Machine-learning estimates, not calculations

β-gallia, pair made of substitutional Ge on the Ga site and substitutional Zn on the Ga site | surrogate HSE (remark: shallow levels aren't counted) | transition level ε(2+/1+) measured from the VBM 0.33 eV
bixbyite In2O3 [Ia-3], B on In's site next to Ca on In's site | ML-HSE | binding energy of the complex (B_In[1+] + Ca_In[1+] -> (B_In–Ca_In)[2+], positive if bound) 0.7 eV
diamond-cubic silicon [Fd-3m], Wᵢ diffusion, q = +2 | estimated r²SCAN | migration barrier 1.63 eV
cuprite dicopper oxide, pair made of substitutional Li on the Cu site and an interstitial Cr atom | ML-predicted HSE (remark: shallow levels aren't counted) | transition level ε(1+/0) measured from the VBM 1.62 eV
zinc-blende GaP [F-43m], Cl on P's site next to interstitial Co | ML-estimated HSE | binding energy of the complex (Fermi level at the valence band maximum, positive if bound) -0.75 eV
h-BN [P63/mmc], Cl on N's site next to interstitial Li | ML-HSE | binding energy of the complex (Fermi level in the middle of the gap, positive if bound) -0.13 eV
B1 magnesia, pair made of substitutional As on the Mg site and substitutional Ti on the Mg site | ML-HSE (remark: shallow levels aren't counted) | transition level ε(4+/3+) measured from the VBM 1.52 eV
tetragonal zirconium oxide [P4₂/nmc], interstitial vanadium diffusion, q = +5 | surrogate r²SCAN | migration barrier 2.37 eV
bromellite (beryllia), pair made of Be on the O site and substitutional Mg on the Be site | ML-HSE | binding energy of the complex (Be_O[1-] + Mg_Be[0] -> (Be_O–Mg_Be)[1-], positive if bound) 1.23 eV
IGZO (InGaZnO₄) [P2/m], pair made of substitutional Li on the Zn site and substitutional S on the O site, an ordered alloy | surrogate HSE (remark: shallow levels aren't counted) | transition level ε(3+/1+) measured from the VBM 1.16 eV
rhombohedral lanthanum aluminum oxide [R-3c], pair made of substitutional Zn on the Al site and an interstitial F atom | ML-HSE | binding energy of the complex (neutral defects, positive if bound) 0.82 eV
4H-silicon carbide, pair made of substitutional Cl on the C site and substitutional N on the Si site | estimated HSE | binding energy of the complex (neutral defects, positive if bound) 3.48 eV